Output of a DFT surrogate for known or invented materials.

At the ML-r2SCAN level, Se in Au at 800 K shows a free energy of grain boundary segregation of -0.5 eV.